| Crystal | Space group | Theory | Result |
|---|---|---|---|
| monoclinic CaCr(PO4)2 | C2/m, No. 12 | ML-DFT-HSE06 | high-frequency dielectric constant 3.86 |
| hexagonal Ba3InOsIrO9 | P63mc, No. 186 | ML-r2SCAN and HSE06 | high-frequency dielectric constant 5.35 |
| trigonal GaFeW2O6 (gallium iron tungsten oxide) | P-31m, No. 162 | ML-DFT-r2SCAN | electronic dielectric permittivity ε_el (r2SCAN meta-GGA) 7.34 |
| rhombohedral lanthanum(III) sulfate (La2(SO4)3) | R-3c, No. 167 | ML-DFT-r2SCAN | electronic dielectric permittivity ε_el (r2SCAN meta-GGA) 2.37 |
| SrMn2P2Se2O13 | P63mc | ML-HSE06, on the structure from r2SCAN+U | high-frequency dielectric constant 3.53 |
| Ba4TiSn2S3O19 | P21/c | ML-DFT-HSE06 | high-frequency dielectric constant 3.06 |
| LiMnVO4 | P-1 | ML-r2SCAN+U and HSE06 | high-frequency dielectric constant 3.84 |
| Mg3Tl2Hg3Cl14 | P-1 | ML-r2SCAN and r2SCAN+rVV10 | high-frequency dielectric constant 3.40 |